Q: What does ML-HSE06 give for orthorhombic SbAsO$_{4}$ in Pnma, No. 62?
A: The heat of formation is -1.23 eV atom⁻¹.

Task: estimate the ML model of a dielectric-dependent hybrid + SOC result for β-Ga2O3/β-Al1.5Ga0.5O3 on β-In0.25Ga1.75O3(010) (remark: this method failed a lab check).
Answer: conduction band offset of β-Al$_{1.5}$Ga$_{0.5}$O$_{3}$ with respect to β-Ga$_{2}$O$_{3}$ 1.39 eV

Task: estimate the ML-HSE06 result for monoclinic NbSbF$_{10}$ in P2$_{1}$/c, No. 14.
Answer: high-frequency relative permittivity 2.09

Q: What does ML-r2SCAN give for orthorhombic Ni$_{8}$Y$_{3}$GdAs$_{6}$ in Immm, No. 71?
A: The modulus of rigidity (G) is 62 GPa.